Estimates, from a fitted model

Columns: ML-estimated highest Γ-point phonon frequency [cm⁻¹]; ML-estimated Debye temperature [kelvin]; ML-estimated enthalpy of formation [eV/at.]
gallium iron oxide Ga1.62Fe0.38O3: 749 567 -2.12
strontium iridium platinum oxide SrIr0.5Pt0.5O3: 672 315 -1.84
rubidium magnesium palladium chloride Rb7MgPd3Cl15: 359 172 -1.74
Sm3HfGeSbO7: 717 347 -3.08
Li2SiH6: 2029 591 -0.15
Gd0.2Y0.8N5O14: 1737 277 -0.76
CuS2O6Cl2: 1362 221 -1.14
CaIr0.57Rh0.43O3: 675 412 -1.97